Surrogate-model predictions for real and hypothetical materials

Crystal; Space group; Functional; Electronic permittivity
NaRhCaO6; P312; ML-r2SCAN and HSE06; 5.77